Q: What does ML-r2SCAN+rVV10 give for TaC(001) (rock salt type) with an Ag(111) overlayer (remark: this method failed a lab check)?
A: The W_sep is 1.69 J m-2.

Q: What does ML-r2SCAN+rVV10 give for amorphous (SiO2)0.883(Sc2O3)0.117 (remark: a learned potential made the glass)?
A: The formation energy relative to the pure elements is -3.10 eV per atom.

Task: estimate the ML-r²SCAN result for orthorhombic K2SO3 (Pnma).
Answer: B0 31.9 GPa

Task: estimate the ML-HSE06 result for tetragonal CaB3C (P4/mbm).
Answer: estimated band gap Eg 0.00 eV

Q: What does ML-HSE06 give for GdTlAgSO5 (P21/c)?
A: The estimated band gap Eg is 3.66 eV.

Q: What does an ML model of a dielectric-dependent hybrid + spin-orbit coupling give for the LaSc0.25Y0.75O3/BiSc0.25In0.75O3 interface, (001) orientation, at the in-plane lattice constant of SrHfO3 (remark: this method failed a lab check)?
A: The ΔEv (LaSc0.25Y0.75O3 relative to BiSc0.25In0.75O3) is -0.86 eV.

Task: estimate the ML-HSE06 result for tetragonal Ba2InMoO6 (P-42m).
Answer: high-frequency relative permittivity 4.64

Q: What does ML-r2SCAN with HSE06's shift give for amorphous Si0.82W0.18O0.576N1.069 (remark: a learned potential made the glass; this method failed a lab check)?
A: The estimated optical band gap (Tauc) is 3.53 eV.

Q: What does ML-r2SCAN+rVV10 give for the (010) surface of monoclinic BiPS4 (P21)?
A: The ionization energy is 6.49 eV.

Task: estimate the ML-r2SCAN with HSE06 band edges result for ScAl3 on SiGe(110) (remark: this method failed a lab check).
Answer: n-type Schottky barrier height 0.56 eV

Task: estimate the ML-r2SCAN+rVV10 on a learned potential's paths result for Hg_{i} diffusion in monoclinic HgTeS3 (Cc) (ion charge: 3, path: the easiest).
Answer: migration energy ΔEm 0.48 eV

Q: What does an ML model of a dielectric-dependent hybrid + spin-orbit coupling give for the KTaO3/Ba0.5Pb0.5TiO3 interface, (001) orientation, at the in-plane lattice constant of PbHf0.5Sn0.5O3 (remark: this method failed a lab check)?
A: The ΔEc (Ba0.5Pb0.5TiO3 relative to KTaO3) is -0.35 eV.

Q: What does ML-r²SCAN give for Au at infinite dilution in cubic Mo (Im-3m)?
A: The heat of solution with respect to the pure elemental solute is 1.25 eV.

Q: What does ML-r²SCAN give for hexagonal LiYMgWN4 (P63mc)?
A: The modulus of elasticity in shear is 48.6 GPa.

Q: What does ML-r²SCAN give for the (100) surface of tetragonal Ta4NbGeB2 (I4/mcm)?
A: The workfunction is 4.04 eV.

Task: estimate the ML-r2SCAN+rVV10 with HSE06 band edges result for a R-3 ZnPdF6(11-20)/R-3 CaPdF6(11-20) junction.
Answer: ΔEv (ZnPdF6 relative to CaPdF6) -0.18 eV

Q: What does ML-r²SCAN give for amorphous Fe75Co11B14 (remark: a learned potential made the glass)?
A: The mass density (ρ) is 7.57 g/cm³.

Q: What does ML-r2SCAN+rVV10 give for the (12-38) surface of rhombohedral RbAgSn2Br6 (R3)?
A: The surface energy per unit area is 0.18 J m-2.

Q: What does ML-r²SCAN give for the O–Ba exchange defect in orthorhombic BaAl2O4 (P212121) (charge: 0)?
A: The site-exchange energy for two neighboring atoms is 8.03 eV.

Q: What does ML-r²SCAN give for the (110) surface of tetragonal Rb2ZnTiS4 (I-4)?
A: The surface energy per unit area is 0.30 J m-2.

Q: What does ML-r²SCAN give for kesterite-type Cu2ZnGeSe4 (for T = 300 K)?
A: The κL (isotopically pure) is 6.6 W/mK.

Task: estimate the ML model of the study of a defect (r2SCAN+rVV10, against HSE06's band edges) result for the point defect N_{Se} in hexagonal WSe2 (P63/mmc) (remark: further charges may be stable).
Answer: defect formation energy (DFE) with EF at the center of the band gap, under defect-favoring growth conditions 0.94 eV

Q: What does ML-r²SCAN give for the point defect V_{Os}^{0} in orthorhombic Tb3Ir3Os8 (Immm) (under osmium-rich conditions)?
A: The energy of formation is 1.10 eV.

Q: What does ML-r2SCAN+U give for rhombohedral Mg2NbMoO6 (R3)?
A: The modulus of elasticity in shear is 87 GPa.